Values estimated by a neural network for real and hypothetical materials (not calculations).

When La<sub>5</sub>Hf<sub>3</sub>Co<sub>2</sub>SiB<sub>6</sub> [P4/mmm, tetragonal] is calculated with ML-DFT-r2SCAN, the plasma frequency is 2.45 eV.
We ran ML-r2SCAN+rVV10 with HSE06 band edges on B2 TbZn(100)/tetragonal CdSnAs<sub>2</sub>(110) (remark: this method failed a lab check; 4f levels left out) and found that its electron barrier is -0.42 eV.
When the (01-18) surface of Hf3TiN4 [R-3m] is calculated with an ML model of the study of adsorption in HSE06+D4 (starting from r2SCAN's structures), the adsorption energy of H by HSE06+D4 is -0.76 eV.
We ran ML-DFT-r2SCAN on Cs<sub>2</sub>PtSn<sub>12</sub> [Fm-3, cubic] and found that its hole mass is 0.48 m_e.